Neural-network predictions for possibly hypothetical materials.

Calculations on orthorhombic Cu3Ag2Pd5Se5 (No. 29) with ML-G0W0 with spin-orbit coupling yield an estimated band gap of 0.23 eV.
With ML-DFT-HSE06, we obtain for rhombohedral Na2Zn(CO3)2 (No. 148) an estimated band gap of 5.77 eV.
Calculations on tetragonal CuPd3O6 (No. 87) with ML-DFT-HSE06 yield an estimated band gap of 0.00 eV.
With ML-G0W0 with spin-orbit coupling, we obtain for monoclinic C6H4CuN4O2 (No. 14) an estimated band gap of 3.53 eV.
Calculations on monoclinic Sr2Cr2AsP3O14 (No. 8) with ML-DFT-HSE06 yield an estimated band gap of 3.27 eV.
With ML-DFT-HSE06, we obtain for MgRuTeO6 (P-31c) an estimated band gap of 1.75 eV.
Calculations on orthorhombic MoNi20Zn2B6 (No. 44) with ML-DFT-HSE06 yield an estimated band gap of 0.00 eV.
Calculations on monoclinic ErWO4Cl (No. 14) with ML-GW (G0W0@r²SCAN) (remark: 4f levels left out) yield an estimated band gap of 6.08 eV.
Calculations on monoclinic CaMgIn3Ga6Ir9 (No. 15) with ML-DFT-HSE06 yield an estimated band gap of 0.00 eV.
Calculations on monoclinic thallium cadmium triiodide (TlCdI3) (No. 5) with ML-G0W0 with spin-orbit coupling yield an estimated band gap of 3.66 eV.
Calculations on C26H28N6 (P-1) with ML-DFT-HSE06 yield an estimated band gap of 3.38 eV.
With ML-DFT-HSE06, we obtain for tetragonal Y2Ag11BSe10 (No. 130) an estimated band gap of 0.84 eV.
Calculations on triclinic Ni4Ag7SiTe12 (No. 1) with ML-HSEsol yield an estimated band gap of 0.00 eV.
With ML-DFT-HSE06, we obtain for tetragonal BaCa2V6N12 (No. 141) an estimated band gap of 1.80 eV.
Calculations on rhombohedral RhSn7O16 (No. 148) with ML-DD-r²SCANH yield an estimated band gap of 2.29 eV.
With ML-DFT-HSE06, we obtain for monoclinic W2Ge3Se (No. 6) an estimated band gap of 0.00 eV.